(101)-oriented PrSF surface (P4/nmm, #129)
functional: ML-r²SCAN
height of occupied surface states above the valence-band maximum (VBM): 0.241 eV

(110)-oriented CaCuF4 surface (I4/mcm, #140)
functional: ML-r²SCAN
height of occupied surface states above the valence-band maximum (VBM): 0.423 eV

(001)-oriented BaAuSF surface (Cmme, #67)
functional: ML-r²SCAN
height of occupied surface states above the valence-band maximum (VBM): 0.201 eV

(01-2)-oriented ZnCoGe2O6 surface (P-1, #2)
functional: ML-r2SCAN+U
height of occupied surface states above the valence-band maximum (VBM): 0.192 eV

(100)-oriented Sc2V3Ni2O12 surface (Pna21, #33)
functional: ML-r2SCAN+U
height of occupied surface states above the valence-band maximum (VBM): 0.239 eV

Rb6CaI8 (R-3), (01-12) surface
functional: ML-r2SCAN+rVV10
height of occupied surface states above the valence-band maximum (VBM): 0.227 eV

(0001)-oriented CuBe4CoO6 surface (R3m, #160)
functional: ML-r²SCAN
height of occupied surface states above the valence-band maximum (VBM): 0.362 eV

(010)-oriented Ga3TlS6 surface (P21212, #18)
functional: ML-r²SCAN
height of occupied surface states above the valence-band maximum (VBM): 0.317 eV

(100)-oriented alpha-CsB5O8 surface
functional: ML-r²SCAN
height of occupied surface states above the valence-band maximum (VBM): 0.349 eV

(110)-oriented Rb2SnCl6 surface (Fm-3m, #225)
functional: ML-r2SCAN+rVV10
height of occupied surface states above the valence-band maximum (VBM): 0.176 eV

(210)-oriented BaSe surface (Fm-3m, #225)
functional: ML-r²SCAN
height of occupied surface states above the valence-band maximum (VBM): 0.271 eV

(100)-oriented La2O(GeN2)2 surface (C2/c, #15)
functional: ML-r²SCAN
height of occupied surface states above the valence-band maximum (VBM): 0.325 eV

Cs3LaF6 (Fm-3m), (100) surface
functional: ML-r²SCAN
height of occupied surface states above the valence-band maximum (VBM): 0.189 eV

(010)-oriented ZnSeO4 surface (P-1, #2)
functional: ML-r²SCAN
height of occupied surface states above the valence-band maximum (VBM): 0.243 eV

(110)-oriented MgAlON surface (Pca21, #29)
functional: ML-r²SCAN
height of occupied surface states above the valence-band maximum (VBM): 0.467 eV

(11-2)-oriented BiS2 surface (C2/m, #12)
functional: ML-r²SCAN
height of occupied surface states above the valence-band maximum (VBM): 0.136 eV